Compound	Symmetry	Case	Theory	γ_surf [J/m^2]
thallium lanthanum selenide TlLaSe2	P63/mmc	(11-20) facet	ML-r2SCAN meta-GGA	0.48
ReB2Se4	P-1	(01-1) facet	ML-r2SCAN+rVV10	0.31
HfZn2 intermetallic	P63/mmc	(10-10) facet	ML-r2SCAN meta-GGA	1.80
BaAs2B	C2/m	(40-1) facet	ML-r2SCAN meta-GGA	0.40